Estimates, from a fitted model

Columns: ML-estimated band gap energy [electronvolts]; ML-estimated bulk modulus [gigapascals]; ML-estimated average atomic volume [Å³]
RbSn0.7Ge0.3Br3 is 2.05 15.0 37
BaSr2Sb2 is 1.57 27.3 41
Ho2ZnAl4O10 is 6.16 187 10.5
PrOBr0.2I0.8 is 4.44 39.3 25
KSiNO is 5.53 83 13.8
CdS0.9Se0.1 is 2.27 60 25
Sb8Br2O11 is 2.86 29.5 18.7
Cd0.2Ca0.8Se2O5 is 4.38 33.8 15.4
Ba5(Al2Se5)2 is 3.00 34.1 30
Rb2.25Cs0.75B7O12 is 6.37 34.5 13.3
MgCs2PtS4 is 1.82 25.1 29
Y1.96Ti2Bi0.04Se2O5 is 1.16 106 15.6
Os0.25Ni0.75SbS is 0.59 107 17.8
NdEu2InTe5 is 1.04 36.8 33
Tb4Ge(SeO)4 is 1.58 91 18.8
W0.97Bi0.03O3 is 2.67 105 13.8